Surrogate-model predictions

## Ru (space group P63/mmc), Te hopping via vacancies, hcp, on Ru's site, paired with a vacancy of Ru
ML-predicted r2SCAN results
long-range migration barrier: 2.49 eV

## SiC (space group P63mc), Zn migration by the vacancy mechanism, 4H, on C's site, paired with a vacancy of C, charge +2
estimated r2SCAN results
rate-limiting migration barrier: 4.26 eV

## GeO2 (space group P42/mnm), Mn substituting Ge and migrating via a Ge vacancy, q = -1, rutile
ML-r2SCAN results
activation energy for migration: 3.21 eV

## CdTe (space group F-43m), Ru interstitial with charge +2, zinc-blende
ML-predicted HSE06 results
migration barrier: 1.04 eV